However they are worded, all statements below give machine-learned estimates of the named method's results, not calculations or measurements. Some random noise has been added.

Applied to the first-neighbour pair formed by the S interstitial and the Li-on-Si substitution in SiGe, ML-estimated HSE06 gives the binding energy (cost of moving the two defects far apart, all species neutral) as about 2.81 eV.
If ML-estimated HSE06 is used for a pair of adjacent defects in germanium comprising the Cd_Ge substitutional defect and a single Pt atom replacing Ge (remark: all defects neutral), the resulting pair binding energy is 0.7 eV.
With the ML-estimated HSE06 functional, the neutral-pair binding energy for a pair of adjacent defects in SiGe (F-43m) comprising the Ru_i defect and Zn substituting for Ge works out to 1.9 eV.
Turning to Mg on the Ge sublattice in the first coordination shell of Sr occupying one Si site in SiGe, the ML-estimated HSE06 neutral-state binding energy amounts to 2.50 eV.
Our ML-estimated HSE06 estimate of the binding energy (cost of moving the two defects far apart, all species neutral) for the nearest-neighbour configuration of a single Li interstitial and the In_Ge substitutional defect in germanium is 1.1 eV.
